Surrogate-model predictions

ML-predicted r²SCAN+rVV10 gives a film of PtSn(10-10) on Ta2Se3(10-1) a work of separation of 0.67 J/m².

ML-predicted r²SCAN+rVV10 gives a film of Os(10-10) on Bi2Ru2O7(100) a work of separation of 2.4 J/m².

ML-predicted r²SCAN+rVV10 gives V(110) on a Sn-terminated SrSnO3(010) substrate (remark: this method failed a lab check: a work of adhesion's change between two substrates) a work of separation of 4.65 J/m².

ML-predicted r²SCAN+rVV10 gives a film of LaZn5(0001) on tetragonal BaTiO3(100) (remark: this method failed a lab check: work of separation) a work of separation of 1.7 J/m².

ML-predicted r²SCAN+rVV10 predicts that a film of HfMo2(110) on GdNbO4(010) (remark: this method failed a lab check: work of separation) has a work of separation of 2.05 J/m².

ML-predicted r²SCAN+rVV10 gives a film of Ni(100) on SrNbO3(010) a work of separation of 2.8 J/m².

ML-predicted r²SCAN+rVV10 predicts that a film of CoGa(110) on CdAs2(110) (remark: this method failed a lab check: work of separation) has a work of separation of 1.11 J/m².

ML-predicted r²SCAN+rVV10 predicts that a film of TiN(100) on hexagonal NbN(10-12) has a work of separation of 3.3 J/m².

ML-predicted r²SCAN+rVV10 gives a film of RuO2(110) on PdSb2(110) a work of separation of 1.63 J/m².

ML-predicted r²SCAN+rVV10 gives a film of cubic CuI(100) on Sr2Nb2O7(010) a work of separation of 0.42 J/m².

ML-predicted r²SCAN+rVV10 predicts that P21/m Ta2Se3(10-1) on Fd-3m C(110) (remark: this method failed a lab check: work of separation) has a work of separation of 1.25 J/m².

ML-predicted r²SCAN+rVV10 predicts that a film of ScTe(10-11) on CrB(010) has a work of separation of 3.21 J/m².

ML-predicted r²SCAN+rVV10 predicts that a film of hexagonal ZnS(0001)A on CaI2(0001) has a work of separation of 0.17 J/m².

ML-predicted r²SCAN+rVV10 gives Pm-3m MgAu(110) on R-3c AlF3(01-12) (remark: this method failed a lab check: work of separation) a work of separation of 0.72 J/m².

ML-predicted r²SCAN+rVV10 gives P63mc AlN(11-20) on Fm-3m Rb2S(110) a work of separation of 0.71 J/m².

ML-predicted r²SCAN+rVV10 predicts that a film of ZrMo2(111) on HfIr3(100) has a work of separation of 6.26 J/m².

ML-predicted r²SCAN+rVV10 gives a film of ScAs(100) on LaRu2(110) a work of separation of 2.28 J/m².

ML-predicted r²SCAN+rVV10 gives P63/mmc Hf(10-11) on Fm-3m NdSe(100) a work of separation of 1.93 J/m².

ML-predicted r²SCAN+rVV10 gives Be(0001) on a Li3PO4(110) substrate (remark: this method failed a lab check: a work of adhesion's change between two substrates) a work of separation of 0.54 J/m².

ML-predicted r²SCAN+rVV10 gives a film of NiSb2(101) on Ni(100) a work of separation of 2.55 J/m².

ML-predicted r²SCAN+rVV10 gives Fm-3m InTe(111) on F-43m ZnTe(110) (remark: this method failed a lab check: work of separation) a work of separation of 0.4 J/m².

ML-predicted r²SCAN+rVV10 gives Pm-3m Ti3AlN(110) on P63/mmc CuScO2(11-22) (remark: this method failed a lab check: work of separation) a work of separation of 3.57 J/m².

ML-predicted r²SCAN+rVV10 gives a film of Ti3AlC2(0001) on TiSb2(112) a work of separation of 3.38 J/m².

ML-predicted r²SCAN+rVV10 gives a film of hexagonal MoTe2(0001) on SnTe(111) a work of separation of 0.28 J/m².